ML-HSE06, on the structure from r2SCAN+U predicts that As2NiO4 in P42/mbc has an ε∞ (HSE06) of 3.94.
ML-r2SCAN meta-GGA predicts that Al4Br2K4O19Sb8 in R32 has a r2SCAN electronic dielectric constant of 3.30.